Na₃GdBr₆ (space group No. 5), (210) surface / an ML model of the study of adsorption in HSE06+D4 (starting from r²SCAN+rVV10's structures) / E_ads of CO (HSE06+D4): -0.46 eV
BaMg₅Se₆ (space group No. 12) / ML-DFT-r2SCAN (remark: without LO-TO splitting) / highest optical phonon frequency at Γ: 291 1/cm
Te-Sb-S-Al glass (16 at.% Sb, 6 at.% S and 5 at.% Al, balance Te) / ML-r²SCAN with HSE06's shift (remark: a learned potential made the glass; this method failed a lab check) / predicted Tauc-plot optical bandgap: 0.59 eV
N₄H₆MnO₅ (space group No. 31) / ML-DFT-HSE06 / optical dielectric constant: 2.66
Er₆MgCd₂S₁₂ (space group No. 2), S on the Er site / ML-r²SCAN with HSE06 band edges (remark: further charges may be stable; 4f levels left out) / acceptor ionization energy (−1/0): 1.15 eV
glassy Fe-W-Si-Ni (25 at.% W, 11 at.% Si and 10 at.% Ni, balance Fe) / ML-DFT-r2SCAN (remark: a learned potential made the glass) / formation energy per atom: 0.15 eV per atom
junction between Si₀.₈₇₅Sn₀.₁₂₅ and Si₀.₁₈₇₅Ge₀.₈₁₂₅, coherently strained to (001)-oriented In₀.₄₃₇₅Ga₀.₅₆₂₅As / ML-HSE06 + spin-orbit coupling (remark: this method failed a lab check) / conduction band offset (Si₀.₁₈₇₅Ge₀.₈₁₂₅ relative to Si₀.₈₇₅Sn₀.₁₂₅): 0.33 eV
C6H18F4O2P2Sn (space group P21/c) / ML-r²SCAN+rVV10 / electron effective mass m*: 2.09 m_e
Ni16Bi8AsP7O48 (space group P-3m1) / ML-r²SCAN+U and HSE06 / static dielectric constant κ: 17.4
junction between GaAs₀.₉₃₇₅Sb₀.₀₆₂₅ and Si, coherently strained to (001)-oriented Si₀.₂₅Ge₀.₇₅ / ML-HSE06 + spin-orbit coupling (remark: this method failed a lab check) / valence band offset (GaAs₀.₉₃₇₅Sb₀.₀₆₂₅ relative to Si): 0.28 eV
K(OH)₂·H₂O (space group No. 159) / ML-DFT-r2SCAN / static dielectric constant κ: 5.56
Ti2Cd2N (space group P-3m1) / ML-DFT-r2SCAN / predicted VBM–CBM gap: 0.00 eV
FrAgCu₂Se₂ (space group No. 12) / ML-r²SCAN+rVV10 / electron effective mass m*: 0.45 m_e
amorphous Ga67In27Sn6 oxide / ML-r²SCAN+rVV10 (remark: a learned potential made the glass) / density (d): 5.85 g/cm^3
LiBa₂AsO (space group No. 4) / ML-r²SCAN+rVV10 / electron effective mass m*: 0.50 m_e
W₃Ga (space group No. 43) / ML-DFT-r2SCAN / K0: 274 GPa
CdS0.5Se0.5/InAs on InP(110) / ML-HSE06 + spin-orbit coupling (remark: this method failed a lab check) / valence band offset (CdS₀.₅Se₀.₅ relative to InAs): -1.18 eV
La₂Pt₆CuB (space group No. 166), (0001) surface / ML-DFT-r2SCAN / work function φ: 3.83 eV
amorphous Cr46Al27W27 oxide / ML-r²SCAN+rVV10 (remark: a learned potential made the glass) / tensile modulus: 50.2 GPa
Cs₄Mg₂Se₃S (space group No. 1), (11̄0) surface / ML-r²SCAN+rVV10 / γ_surf: 0.30 J m-2
SrAl₂GeO₆ (space group No. 15), (101) surface, from the bulk band edges / ML-DFT-r2SCAN / ionisation energy: 7.27 eV
As-Te-Se-Ga glass (26 at.% Te, 20 at.% Se and 6 at.% Ga, balance As) / ML-DFT-HSE06 (remark: a learned potential made the glass) / predicted electronic band gap ignoring tail states: 1.61 eV
LaMg10Zn2Si9Ge6Au3 (space group P-62m) / ML-DFT-r2SCAN / Drude plasma frequency: 3.10 eV
nickel chromate (space group No. 12), neutral vacancy on the Cr sublattice, Cr-rich conditions / ML-r²SCAN+U / formation energy E_f: 9.44 eV